At the ML-r2SCAN meta-GGA level, a (001)-oriented surface of Ta3W2 (I4/mmm) shows a workfunction of 4.0 eV.
According to ML-r2SCAN meta-GGA, a (11-20)-oriented surface of Y2Nb2CoSn5Hg (R3m) has a workfunction of 4.1 eV.
At the ML-r2SCAN meta-GGA level, a (110)-oriented surface of HfAgPtGe (Pmmm) shows a workfunction of 4.4 eV.
According to ML-r2SCAN meta-GGA, a (131)-oriented surface of CrRh6Ga5 (Cmmm) has a workfunction of 4.8 eV.
According to ML-r2SCAN meta-GGA, a (331)-oriented surface of SmRhAl2 (Fm-3m) has a workfunction of 3.2 eV.
According to ML-r2SCAN meta-GGA, a (110)-oriented surface of MgZrV2Ge2 (I4mm) has a workfunction of 3.8 eV.
According to ML-r2SCAN+rVV10, a (01-12)-oriented surface of NiSb3 (R-3m) has a workfunction of 4.5 eV.
At the ML-r2SCAN meta-GGA level, a (10-10)-oriented surface of Lu12V8C19 (R-3m) shows a workfunction of 3.4 eV.